Approximate values from a learned model for known or invented materials.

Calculations on Au1 Se3 Sn1 Y1 in Pnma, #62 with ML-G0W0 with spin-orbit coupling yield a predicted bandgap energy of 1.04 eV.
With ML-HSE, we obtain for Li1 Lu1 O2 in R-3m, #166 an ion-clamped dielectric constant of 3.44.
With ML-r²SCAN, we obtain for V2RuIr5 in Amm2 a ΔEf of -0.49 eV/atom.
Calculations on Co7 Ga1 Ni7 Zr2 in P-42m, #111 with ML-r²SCAN yield a predicted bandgap energy of 0.00 eV.
With ML-r2SCAN with HSE06 band edges, we obtain for AlN(10-10) with a Nb2AlC overlayer (remark: this method failed a lab check) an n-type barrier height of 2.62 eV.
Calculations on Au5 B1 O4 in P21/c, #14 with ML-HSE yield a predicted bandgap energy of 0.46 eV.
Calculations on dilute-limit Sn incorporation in fcc Al with ML-r²SCAN yield an enthalpy of solution from the pure element of 1.14 eV.
With ML-r2SCAN+rVV10, we obtain for MgZrSc6Zn5In3 in P-6m2 a ΔEf of -0.40 eV/atom.